Task: estimate the ML-r2SCAN, from the Fermi surface result for hexagonal Sr-Al compound SrAl3 (P63/mmc, hexagonal).
Answer: mean plasma frequency 4.3 eV

Task: estimate the ML-r²SCAN result for rhombohedral BiSc8Se3Te4 (R-3m, rhombohedral).
Answer: plasma frequency 2.8 eV

Task: estimate the ML-r²SCAN result for orthorhombic Zr-Pd-Al compound Zr2PdAl (Pmm2, orthorhombic).
Answer: plasma frequency 3.5 eV

Q: What does ML-r²SCAN give for PtCuAu6 (Fm-3m)?
A: The plasma frequency is 7.0 eV.

Q: What does ML-r²SCAN give for orthorhombic Nb-Zn-Cu compound Nb4Zn3Cu (Pmmm, orthorhombic)?
A: The plasma frequency is 5.1 eV.

Task: estimate the ML-r²SCAN result for orthorhombic C3MgN (Cmcm, orthorhombic).
Answer: plasma energy in r2SCAN 3.6 eV

Task: estimate the ML-r²SCAN result for ReCoNi2 (I4/mmm).
Answer: plasma frequency 4.4 eV

Q: What does ML-r²SCAN give for tetragonal Zr-Co-Ni compound Zr4CoNi (P4/mcc, tetragonal)?
A: The plasma frequency is 2.5 eV.